Estimates, from a fitted model

For each compound: ML-estimated thermal conductivity [W/(m K)]; ML-estimated maximum zone-centre phonon frequency [wavenumbers]
NaEu(WO4)2: 3.38 930
Ti0.91In0.09 intermetallic (P63/mmc): 5.9 280
HfO0.1Ni0.9Sn: 5.5 260
Ca3AlAg3Se5S: 0.54 390
Ca2Nb3Fe4Ag3As10: 1.68 310
thallium cadmium selenide Tl2Cd3Se4: 0.65 190
rubidium gallium iodide RbGa3I10: 0.481 240
CuAsS2: 1.79 370
cadmium zinc sulfide Cd0.38Zn0.62S: 5.01 340
Sb2S2.1Te0.9: 0.83 270
InOSbSe2: 1.03 490
RbBiI4O12: 0.80 800
Ni5P3Pr: 8.4 380
Li4Cu6W5Se3O29: 1.85 1000
cobalt tin selenide CoSn2Se5: 1.70 240
Mn23Ir6 intermetallic: 15.3 290
barium aluminum cobalt oxide BaAl1.99Co0.01O4: 2.98 940
cesium dysprosium iron bromide Cs3DyFeBr8: 0.51 210
CaCd4CuSn3: 23.1 200
Cu3NbS3.3Se0.7: 2.88 430
CeNi2P2: 9.8 380
terbium cobalt antimonide TbCoSb: 2.17 220
dysprosium cobalt telluride Dy6CoTe2: 1.52 170
BaFe1.9Mo0.1As2: 2.39 270
Al0.46B0.54N: 44.4 1100
potassium sodium fluoride KNa3F4: 6.5 280
YbZn2O2: 2.75 470
vanadium copper chloride VCuCl4: 1.53 380
LaGa2Zn2 intermetallic: 31.8 220
Ga4Se3: 1.58 280
Sc3Al3SbBrF26: 2.63 760
Mg2Ge0.21Si0.79: 4.09 290